Neural-network predictions for real and hypothetical materials (not simulated directly):

Calculations on Cs4LaBeInTe3 [Pma2] (temperature: 300) with ML-r2SCAN yield a mean lattice thermal conductivity with one isotope of each element at 300 K by the Boltzmann equation in r2SCAN of 0.47 W/(m K).